Machine-learning estimates, not calculations

interface between NiAl(110) and TaN-terminated Ta$_2$N(−12−11) / surrogate r2SCAN+rVV10 (remark: this method has passed no lab check, and failed one on pairs that react) / W$_{sep}$ 3.43 J/m2
Yb(111) on top of Ge$_4$As$_2$Te$_7$(0001) / surrogate r2SCAN+rVV10 (remark: this method failed a lab check: work of separation) / W$_{sep}$ 1.42 J/m2
interface between Co(0001) and V-terminated SrVO$_3$(001) / surrogate r2SCAN+rVV10 (remark: this method has passed no lab check, and failed one on pairs that react) / W$_{sep}$ 1.97 J/m2
ScF$_3$(110) on top of Si$_3$Ge(110) [diamond structure (100)] / surrogate r2SCAN+rVV10 / W$_{sep}$ 0.82 J/m2
CaH$_2$(011) on top of Pr$_2$O$_2$S(01-11) / surrogate r2SCAN+rVV10 / W$_{sep}$ 0.88 J/m2
BaCu$_2$O$_2$(100) on top of BeTe(110) / surrogate r2SCAN+rVV10 / W$_{sep}$ 0.55 J/m2
Nb$_5$N$_6$(0001) on top of Ti$_8$C$_5$(0001) / surrogate r2SCAN+rVV10 / W$_{sep}$ 2.33 J/m2
In(110) on top of TaP(001) / surrogate r2SCAN+rVV10 / W$_{sep}$ 3.29 J/m2
TiAlN$_2$(110) [rock salt (100)] on top of TiSe$_2$(0001) / surrogate r2SCAN+rVV10 / W$_{sep}$ 1.21 J/m2
P4/nmm LaOBr(001) on I4/mcm Ba3TiS5(001) / surrogate r2SCAN+rVV10 / W$_{sep}$ 0.48 J/m2
Pt$_2$Si(112) on top of RuB$_2$(110) / surrogate r2SCAN+rVV10 / W$_{sep}$ 3.39 J/m2
Fm-3m Co2MnAl(100) on Fm-3m Ag(100) / surrogate r2SCAN+rVV10 / W$_{sep}$ 3.14 J/m2
interface between Li(110) and Mg-terminated MgB$_2$(0001) / surrogate r2SCAN+rVV10 (remark: this method has passed no lab check, and failed one on pairs that react) / W$_{sep}$ 1.37 J/m2
ZnO(10-10) on top of BaTe(100) / surrogate r2SCAN+rVV10 / W$_{sep}$ 1.34 J/m2
Hf$_2$S(0001) on top of K$_2$PdCl$_6$(111) / surrogate r2SCAN+rVV10 (remark: this method failed a lab check: work of separation) / W$_{sep}$ 3.3 J/m2
Zr$_2$InN(0001) on top of YScO$_3$(100) / surrogate r2SCAN+rVV10 (remark: this method failed a lab check: work of separation) / W$_{sep}$ 2.29 J/m2
Rb$_2$Se$_3$(110) on top of NaF(100) / surrogate r2SCAN+rVV10 / W$_{sep}$ 0.21 J/m2
Er(0001) on top of Ba$_3$P$_4$(100) / surrogate r2SCAN+rVV10 (remark: this method failed a lab check: work of separation) / W$_{sep}$ 2.23 J/m2
PtS$_2$(0001) on top of hexagonal MoS$_2$(0001) / surrogate r2SCAN+rVV10 / W$_{sep}$ 0.28 J/m2
hexagonal C(0001) on top of Hf$_2$N$_2$S(0001) / surrogate r2SCAN+rVV10 (remark: this method failed a lab check: work of separation) / W$_{sep}$ 0.42 J/m2
BaF$_2$(110) on top of K$_2$S$_3$(010) / surrogate r2SCAN+rVV10 / W$_{sep}$ 0.46 J/m2
Ta$_2$B(211) on top of Mo$_5$Ge$_3$(110) / surrogate r2SCAN+rVV10 / W$_{sep}$ 4.5 J/m2
MgTe(10-10) on top of Mg$_2$PN$_3$(100) / surrogate r2SCAN+rVV10 / W$_{sep}$ 0.61 J/m2
Fm-3m Rh(111) on P21/c Pt5Se4(001) / surrogate r2SCAN+rVV10 / W$_{sep}$ 2.27 J/m2
interface between Co(0001) and CdF$_2$(111) / surrogate r2SCAN+rVV10 (remark: this method failed a lab check: a work of adhesion's change between two substrates) / W$_{sep}$ 0.85 J/m2
CoGa$_3$(100) on top of SnF$_3$(100) / surrogate r2SCAN+rVV10 (remark: this method failed a lab check: work of separation) / W$_{sep}$ 0.75 J/m2
Mo$_2$N(001) on top of ZrTe$_3$(001) / surrogate r2SCAN+rVV10 / W$_{sep}$ 1.55 J/m2
ZrNi$_3$(10-10) on top of TiAlN$_2$(001) [rock salt (100)] / surrogate r2SCAN+rVV10 / W$_{sep}$ 3.43 J/m2
RuO$_2$(101) on top of BP(110) / surrogate r2SCAN+rVV10 (remark: this method failed a lab check: work of separation) / W$_{sep}$ 3.19 J/m2
Ag(111) on top of Hf$_3$Si$_2$(110) / surrogate r2SCAN+rVV10 / W$_{sep}$ 2.94 J/m2
hexagonal La(0001) on top of Cs$_2$HgO$_2$(101) / surrogate r2SCAN+rVV10 (remark: this method failed a lab check: work of separation) / W$_{sep}$ 1.48 J/m2
AuZn(110) on top of NiSb(10-11) / surrogate r2SCAN+rVV10 / W$_{sep}$ 2.27 J/m2